Estimated by a model fitted to DFT

- PtSi (011)/BaGeO3 (001) interface: surrogate r2SCAN+rVV10 (remark: this method failed a lab check: work of separation) work of separation 1.42 J/m²
- Fm-3m TiC(100) on R32 Ni3S2(21-31): surrogate r2SCAN+rVV10 work of separation 1.19 J/m²
- SrGa4O7 (001)/ScAuSn (110) interface: surrogate r2SCAN+rVV10 work of separation 1.98 J/m²
- PtIn2 (110)/SnS2 (0001) interface: surrogate r2SCAN+rVV10 (remark: this method failed a lab check: work of separation) work of separation 0.63 J/m²
- Fe (111)/VN (100) interface: surrogate r2SCAN+rVV10 work of separation 3.21 J/m²
- β-W (110)/Lu2O3 (110) interface: surrogate r2SCAN+rVV10 (remark: this method failed a lab check: work of separation) work of separation 2.4 J/m²
- RuB2 (110)/CuAlSe2 (110) interface: surrogate r2SCAN+rVV10 (remark: this method failed a lab check: work of separation) work of separation 1.53 J/m²
- Ni3P (100)/Tm (0001) interface: surrogate r2SCAN+rVV10 work of separation 4.03 J/m²